{"formula": "As6H20Cl4N4", "sg": "C2/m", "xc": "ML-r2SCAN+rVV10", "hole effective mass mp* [m_0]": 2.00}
{"formula": "MgZn2BaS4", "sg": "Pc", "xc": "ML-r2SCAN, averaged at 300 K, over all directions", "mean hole effective mass mh* [m_0]": 1.30}
{"formula": "Cu2MgHfO4", "sg": "P2/m", "xc": "ML-r2SCAN", "hole effective mass mp* [m_0]": 2.46}
{"formula": "calcium metaplumbate", "sg": "R-3", "xc": "ML-r2SCAN", "hole effective mass mp* [m_0]": 4.5}
{"formula": "CaMg14Sc3Ni2O22", "sg": "P-1", "xc": "ML-r2SCAN+U", "hole effective mass mp* [m_0]": 7.4}
{"formula": "BaGd2Pt3O10", "sg": "P21/m", "xc": "ML-r2SCAN", "hole effective mass mp* [m_0]": 2.72}
{"formula": "CdSnP7Cl", "sg": "C2", "xc": "ML-r2SCAN+rVV10", "hole effective mass mp* [m_0]": 0.76}
{"formula": "K3MoO3(PO4)", "sg": "C2/m", "xc": "ML-r2SCAN", "hole effective mass mp* [m_0]": 19.0}
{"formula": "Li3NdOSe2", "sg": "P4/nmm", "xc": "ML-r2SCAN+rVV10", "hole effective mass mp* [m_0]": 0.89}
{"formula": "Hg2TeS4", "sg": "Cm", "xc": "ML-r2SCAN", "hole effective mass mp* [m_0]": 0.99}
{"formula": "NaThGaPH5", "sg": "P63/mmc", "xc": "ML-r2SCAN", "hole effective mass mp* [m_0]": 0.71}
{"formula": "Cu3VTe2S2", "sg": "Cmm2", "xc": "ML-r2SCAN, averaged at 300 K, over all directions", "mean hole effective mass mh* [m_0]": 0.52}